Machine-learning estimates, not calculations

| formula | theory | remark | W_sep [J/m2] |
|---|---|---|---|
| hexagonal Ti2AlN(0001) on top of orthorhombic HfSi(001) | ML-predicted r2SCAN+rVV10 | - | 3.74 |
| P63mc ZnO(10-10) on R-3c IrF3(01-12) | ML-predicted r2SCAN+rVV10 | - | 1.41 |
| monoclinic MnPS3(001) on top of orthorhombic OsP2(010) | ML-predicted r2SCAN+rVV10 | - | 0.38 |
| tetragonal ZrO2(101) on top of trigonal Pr2O2S(01-11) | ML-predicted r2SCAN+rVV10 | - | 1.06 |
| tetragonal Nb5Si3(100) on top of cubic Nb(100) | ML-predicted r2SCAN+rVV10 | - | 4.27 |
| orthorhombic CaAg(111) on top of rhombohedral KBrO3(11-20) | ML-predicted r2SCAN+rVV10 | this method failed a lab check: work of separation | 1.7 |
| Pnma SrNbO3(010) on Pnma PtGe(001) | ML-predicted r2SCAN+rVV10 | - | 1.72 |
| hexagonal Ti2GaN(0001) on top of cubic YIr2(111) | ML-predicted r2SCAN+rVV10 | - | 4.23 |
| tetragonal AgYTe2(101) on top of orthorhombic Gd3GaO6(110) | ML-predicted r2SCAN+rVV10 | - | 0.62 |
| tetragonal Hf2Si(001) on top of monoclinic Y2SiO5(10-1) | ML-predicted r2SCAN+rVV10 | this method failed a lab check: work of separation | 1.81 |
| trigonal TiSe2(0001) on top of rhombohedral AgScO2(0001) | ML-predicted r2SCAN+rVV10 | this method failed a lab check: work of separation | 0.99 |
| Pm-3m LuPd(110) on F-43m AlSb(110) | ML-predicted r2SCAN+rVV10 | this method failed a lab check: work of separation | 1.85 |
| cubic HgPo(110) on top of trigonal CuScS2(11-20) | ML-predicted r2SCAN+rVV10 | this method failed a lab check: work of separation | 0.67 |
| tetragonal NbGa3(101) on top of cubic Co2MnSi(211) | ML-predicted r2SCAN+rVV10 | - | 3.67 |
| cubic YPt3(110) on top of orthorhombic Bi2TeO5(100) | ML-predicted r2SCAN+rVV10 | this method failed a lab check: work of separation | 1.47 |
| rhombohedral Bi2Se3(0001) on top of trigonal CaZn2As2(0001) | ML-predicted r2SCAN+rVV10 | - | 0.53 |